Task: estimate the ML-r2SCAN+rVV10 with HSE06 band edges result for the NdGa2(10-11) [P6/mmm]/Si2N2O(110) [Cmc21] interface (remark: this method failed a lab check; 4f levels left out).
Answer: φ_Bn 3.76 eV